According to ML-r2SCAN+rVV10 with HSE06 band edges, an antimony-on-sulfur substitution (Sb<sub>S</sub>) in lead sulfide (Fm-3m) (remark: further charges may be stable) has a (0/-) defect level above the top of the valence band of 0.05 eV.
According to ML-r2SCAN with HSE06 band edges, Zr on La's site in LaMg2NbN4 (Pmn21) (remark: further charges may be stable) has a (0/-) defect level above the top of the valence band of 3.34 eV.
According to ML-HSE, O on As's site in SrZn2As2 (Pnma) (remark: further charges may be stable) has a (0/-) defect level above the top of the valence band of 0.54 eV.
According to ML-r2SCAN with HSE06 band edges, a magnesium-on-aluminum substitution (Mg<sub>Al</sub>) in Al<sub>2</sub>SiO<sub>5</sub> (P-1) (remark: further charges may be stable) has a (0/-) defect level above the top of the valence band of 1.63 eV.
At the ML-DD-RSH-CAM level, a silicon-on-arsenic substitution (Si<sub>As</sub>) in Cs<sub>2</sub>MgBeAs<sub>2</sub> (Ibam) (remark: further charges may be stable) shows a (0/-) defect level above the top of the valence band of 1.04 eV.
At the ML-r2SCAN with HSE06 band edges level, a titanium-on-calcium substitution (Ti<sub>Ca</sub>) in Ca<sub>3</sub>Al<sub>2</sub>P<sub>4</sub> (C2/c) (remark: further charges may be stable) shows a (0/-) defect level above the top of the valence band of 1.68 eV.
At the ML-r2SCAN with HSE06 band edges level, a barium-on-silicon antisite defect (Ba<sub>Si</sub>) in barium magnesium orthosilicate (P-1) (remark: further charges may be stable) shows a (0/-) defect level above the top of the valence band of 2.14 eV.
According to ML-HSE, an arsenic-on-selenium substitution (As<sub>Se</sub>) in LiGeSe<sub>2</sub> (P-1) (remark: further charges may be stable) has a (0/-) defect level above the top of the valence band of 0.86 eV.
According to ML-r2SCAN with HSE06 band edges, Mg on Ga's site in GaAl3N4 (Pmn21) (remark: further charges may be stable) has a (0/-) defect level above the top of the valence band of 0.92 eV.
At the ML-r2SCAN with HSE06 band edges level, a potassium-on-barium substitution (K<sub>Ba</sub>) in barium hexafluorostannate (R-3) (remark: further charges may be stable) shows a (0/-) defect level above the top of the valence band of 2.16 eV.
At the ML-r2SCAN with HSE06 band edges level, Ni on Mg's site in K2MgH4 (I4/mmm) (remark: further charges may be stable) shows a (0/-) defect level above the top of the valence band of 3.51 eV.
At the ML-HSE level, a hydrogen vacancy (V<sub>H</sub>) in C<sub>20</sub>H<sub>14</sub>F<sub>2</sub> (P2<sub>1</sub>/c) (remark: further charges may be stable) shows a (0/-) defect level above the top of the valence band of 3.45 eV.
At the ML-r2SCAN with HSE06 band edges level, Li on Sr's site in SrAl4O6 (P-31c) (remark: further charges may be stable) shows a (0/-) defect level above the top of the valence band of 0.96 eV.
At the ML-r2SCAN+rVV10 with HSE06 band edges level, an antimony-on-oxygen substitution (Sb<sub>O</sub>) in NiO<sub>3</sub> (P-1) (remark: further charges may be stable) shows a (0/-) defect level above the top of the valence band of 1.67 eV.
At the ML-r2SCAN with HSE06 band edges level, a cadmium-on-oxygen antisite defect (Cd<sub>O</sub>) in MgCd<sub>2</sub>O<sub>3</sub> (Cc) (remark: further charges may be stable) shows a (0/-) defect level above the top of the valence band of 2.65 eV.
According to ML-r2SCAN with HSE06 band edges, a carbon-on-selenium substitution (C<sub>Se</sub>) in Cu<sub>2</sub>AlBSe<sub>4</sub> (I-4) (remark: further charges may be stable) has a (0/-) defect level above the top of the valence band of 0.39 eV.